Estimated by a model fitted to DFT

| compound | symmetry | case | method | result |
|---|---|---|---|---|
| hexagonal La2O3 | - | C on the La site beside an Al atom occupying a La site | ML-predicted HSE06 | pair binding energy (Al_La(+1) + C_La(+1) → Al_La–C_La(+2)) 0.65 eV |
| monoclinic HfO2 | - | Cu_i-Cu_i complex | estimated HSE06 | energy gain upon Cu_i(-1) + Cu_i(-1) → Cu_i–Cu_i(-2) 0.46 eV |
| zircon, ZrSiO4 | - | nearest-neighbor pair of Sb in place of one Zr atom and Cd substituting for Si | ML-predicted HSE06 | stabilization energy of the pair in Cd_Si(0) + Sb_Zr(+1) → Cd_Si–Sb_Zr(+1) 0.44 eV |
| germanium | - | Bi on Ge's site next to Te on Ge's site | ML-HSE06 | neutral-state association energy 0.33 eV |
| bulk 2H-WS2 | - | N on S's site next to Ni on W's site | ML-predicted HSE06 | association energy for N_S(0) + Ni_W(0) → N_S–Ni_W(0) 0.15 eV |
| wurtzite GaN | - | Ga monovacancy immediately neighbouring an extra Be atom between lattice sites | ML-HSE06 | complex binding energy with E_F at the conduction band's bottom 5.42 eV |
| zinc-blende GaP | F-43m | Sn_Ga-Zn_Ga complex | estimated HSE06 | charge-neutral pair binding energy 2.6 eV |
| litharge-type SnO | - | one P atom in place of a host O atom immediately neighbouring Y occupying one Sn site | ML-HSE06 | association energy for P_O(-1) + Y_Sn(+1) → P_O–Y_Sn(0) 0.3 eV |
| α-quartz GeO2 | P3121 | vacancy of O next to interstitial vanadium (V, which isn't a vacancy) | ML-estimated HSE | Eb (Va_O²⁺ + vanadium_i²⁺ -> (Va_O-vanadium_i)⁴⁺, energy cost of separating the pair) -1.52 eV |
| alpha-Al2O3 | - | nearest-neighbour configuration of the N interstitial and the Li_Al substitutional defect | estimated HSE06 | binding energy of the +3 complex 1.91 eV |
| cubic Y2O3 | Ia-3 | complex of Sn substituting for Y and substitutional Y on the O sublattice | estimated HSE06 | defect-pair binding energy for Sn_Y(-1) + Y_O(0) → Sn_Y–Y_O(-1) 2.4 eV |
| β-Si₃N₄ | - | interstitial C atom adjacent to an interstitial vanadium atom | ML-hybrid DFT (HSE06) | binding energy E_b ((Cᵢ-vanadiumᵢ)••• formed from Cᵢ• + vanadiumᵢ••, positive = bound) -0.64 eV |
| zinc-blende AlAs | - | first-neighbour pair formed by an interstitial F atom and the P_Al substitutional defect | ML-HSE06 | fixed-charge binding energy (q = -1) 0.41 eV |
| cubic BAs | - | F_As substitution next to La substituting for B | ML-predicted HSE06 | binding energy (positive if they attract) (F_As(0) + La_B(0) → F_As–La_B(0)) 2.32 eV |
| rhombohedral LaAlO3 | - | interstitial Be directly beside Mg on the La sublattice | ML-predicted HSE06 | neutral-state association energy 5 eV |
| wurtzite AlN | - | In_Al substitutional defect immediately neighbouring one Fe atom in place of a host Al atom | ML-estimated HSE06 | binding energy at E_F = mid-gap 0.01 eV |
| InGaZnO4 | P2/m | Be_i interstitial beside a Nb_Ga substitution, an ordered alloy | estimated HSE06 | binding energy (positive if they attract) (Nb_Ga(+2) + Be_i(+2) + 2 e⁻ → Nb_Ga–Be_i(+2)) -0.65 eV |
| In0.5Ga0.5As, with In and Ga in alternate (001) planes (the real alloy is mostly random) | - | Na occupying one In site directly beside the Sc_In substitutional defect | ML-predicted HSE06 | binding energy associated with Na_In(-1) + Sc_In(0) → Na_In–Sc_In(-1) 0.04 eV |
| rutile (TiO2) | - | nearest-neighbor pair of Ta in place of one Ti atom and a Nb atom occupying a Ti site | surrogate HSE06 | association energy for Nb_Ti(0) + Ta_Ti(+1) → Nb_Ti–Ta_Ti(+1) 0 eV |
| zinc-blende GaAs | F-43m | gallium on the arsenic site paired with magnesium replacing a gallium atom | estimated HSE06 | binding energy (positive if they attract) (Ga_As(+1) + Mg_Ga(-1) → Ga_As–Mg_Ga(0)) 0.71 eV |
| bulk 2H-MoS2 | - | scandium on the molybdenum site paired with a chlorine interstitial | estimated HSE06 | binding energy (Fermi level at the conduction band's bottom) 0.67 eV |
| C | Fd-3m | substitutional Ba on the C site next to Be on the C sublattice | ML-HSE06 | binding energy for Ba_C(+1) + Be_C(-1) → Ba_C–Be_C(0) 6.63 eV |
| fluorite CeO2 | - | nearest-neighbour pair of the N_O substitutional defect and P on the O sublattice | surrogate HSE06 | fixed-charge binding energy for N_O(+3) + P_O(+5) → N_O–P_O(+8) 0.25 eV |
| 4H-SiC | P63mc | Ca occupying one Si site directly beside one C atom in place of a host Si atom | estimated HSE06 | binding energy (positive if they attract) (C_Si(0) + Ca_Si(0) → C_Si–Ca_Si(0)) 0.99 eV |
| diamond cubic Si | Fd-3m | nearest-neighbor pair of a Mn atom at an interstitial site and interstitial Mn | estimated HSE06 | pair binding energy (Mn_i(0) + Mn_i(0) → Mn_i–Mn_i(0)) 1.13 eV |
| β-Ga2O3 | - | nearest-neighbor pair of Sn in place of one Ga atom and a N atom occupying an O site | ML-predicted HSE06 | energy gain upon N_O(-1) + Sn_Ga(+1) → N_O–Sn_Ga(0) 0.77 eV |
| bulk hexagonal BN | - | Cl_N-V_B pair | surrogate HSE06 | fixed-charge binding energy for Cl_N(0) + v_B(-2) → Cl_N–v_B(-2) 6.01 eV |
| monoclinic ZrO2 | - | complex of substitutional Nb on the Zr sublattice and a Co_i interstitial | estimated HSE06 | binding energy (Fermi level at the conduction band's bottom) 0.28 eV |
| HfZrO4 | Pc | 1NN complex of the Si-on-Hf substitution with the N interstitial, an ordered alloy | ML-HSE06 | stabilization energy of the pair in Si_Hf(0) + N_i(+2) → Si_Hf–N_i(+2) 1.71 eV |
| rock-salt MgO | - | nearest-neighbor pair of fluorine in place of one oxygen atom and a barium atom occupying a magnesium site | ML-HSE06 | fixed-charge binding energy (q = -1) 0.86 eV |
| zinc-blende ZnS | F-43m | Nb in place of one Zn atom paired with an extra, interstitial O atom | surrogate HSE06 | energy gain upon Nb_Zn(+1) + O_i(0) → Nb_Zn–O_i(+1) 0.39 eV |
| α-quartz SiO2 | P3221 | Al on the Si sublattice and one O atom in an interstitial position side by side | estimated HSE06 | binding energy of the -3 complex -1.47 eV |